At the ML-r²SCAN level, ordered ScAl0.5In0.5Co2 (Cmcm, no. 63) shows a mean linear thermal expansion at 300 K of 11.7 ppm/K. At the ML model of the study of adsorption in HSE06+D4 (starting from r2SCAN's structures) level, the (0001) face of Au5S3 (R-3m, no. 166) shows an adsorption energy of COOH by HSE06+D4 of -0.32 eV.